Machine-learning estimates

ML-r2SCAN run on Sb3Hf–alumina interface (remark: a learned potential made the glass; this method failed a lab check) finished: metal gate effective work function = 4.5 eV
ML-r2SCAN run on largely disordered Tl3Ni–hafnium silicate interface (remark: a learned potential made the glass; this method failed a lab check) finished: metal gate effective work function = 4.1 eV